Surrogate-model predictions

ML-predicted r2SCAN+rVV10 predicts that YPd3(100)/ZrB2(10-11) has a work of separation per unit area of 3.7 J/m². ML-predicted r2SCAN+rVV10 gives ScPd3(111)/NbRh3(111) a work of separation per unit area of 4.65 J/m². ML-predicted r2SCAN+rVV10 predicts that Na2HgO2(110)/PbTe(100) has a work of separation per unit area of 0.48 J/m². ML-predicted r2SCAN+rVV10 predicts that Hf(10-10)/Y2C(10-14) has a work of separation per unit area of 2.33 J/m². ML-predicted r2SCAN+rVV10 predicts that NiAs(10-10)/VH2(110) has a work of separation per unit area of 1.89 J/m². ML-predicted r2SCAN+rVV10 gives tetragonal PbTiO3(210)/InGaP2(100) [zincblende (110)] a work of separation per unit area of 0.98 J/m². ML-predicted r2SCAN+rVV10 predicts that P63/mmc NiSb(10-10) on I4/mcm CoSn2(101) has a work of separation per unit area of 1.28 J/m². ML-predicted r2SCAN+rVV10 predicts that Pt6Si5(001)/InSe(0001) (P63/mmc) (remark: this method failed a lab check: work of separation) has a work of separation per unit area of 0.62 J/m². ML-predicted r2SCAN+rVV10 predicts that NiB(111)/MgAg(100) has a work of separation per unit area of 2.46 J/m². ML-predicted r2SCAN+rVV10 gives Pm-3m HfRu(100) on I-42d CuInSe2(110) (remark: this method failed a lab check: work of separation) a work of separation per unit area of 2.56 J/m². ML-predicted r2SCAN+rVV10 gives K(110) on NaF(110) (rock salt structure) (remark: this method failed a lab check: a work of adhesion's change between two substrates) an interface separation energy of 0.44 J/m². ML-predicted r2SCAN+rVV10 predicts that Sn(100) on Y-ended YB2(0001) (aluminium diboride structure) (remark: this method has passed no lab check, and failed one on pairs that react) has an interface separation energy of 2.32 J/m². ML-predicted r2SCAN+rVV10 predicts that I-42d AgInS2(110) on P-4m2 InGaP2(112) [zincblende (110)] has a work of separation per unit area of 1.45 J/m². ML-predicted r2SCAN+rVV10 gives Fm-3m TaN(100) on Pm-3m RbMnF3(100) (remark: this method failed a lab check: work of separation) a work of separation per unit area of 1.42 J/m². ML-predicted r2SCAN+rVV10 gives TbAs(100)/TaS2(0001) a work of separation per unit area of 0.98 J/m². ML-predicted r2SCAN+rVV10 predicts that I4/mmm Pt2Si(100) on P4/mmm BaNb4O6(100) has a work of separation per unit area of 2.63 J/m². ML-predicted r2SCAN+rVV10 gives TmIn3(110)/Ti6O(0001) a work of separation per unit area of 2.89 J/m². ML-predicted r2SCAN+rVV10 predicts that hexagonal La(0001)/LaFeO3(110) (remark: this method failed a lab check: work of separation) has a work of separation per unit area of 2.26 J/m². ML-predicted r2SCAN+rVV10 gives P42/mnm IrO2(100) on P4/nmm TaMoN(001) a work of separation per unit area of 3.03 J/m². ML-predicted r2SCAN+rVV10 predicts that YZn(100)/Rb2HgO2(001) (remark: this method failed a lab check: work of separation) has a work of separation per unit area of 0.64 J/m². ML-predicted r2SCAN+rVV10 predicts that P63/mmc La(0001) on P63/mmc LaSeF(0001) (remark: this method failed a lab check: work of separation) has a work of separation per unit area of 1.32 J/m². ML-predicted r2SCAN+rVV10 predicts that F-43m ZnS(110) on Fm-3m K2Pt(110) has a work of separation per unit area of 0.84 J/m². ML-predicted r2SCAN+rVV10 gives PbSe(111)/Ag5SbS4(110) a work of separation per unit area of 0.64 J/m². ML-predicted r2SCAN+rVV10 predicts that SrF2(111)/Sr4As2O(001) has a work of separation per unit area of 0.44 J/m².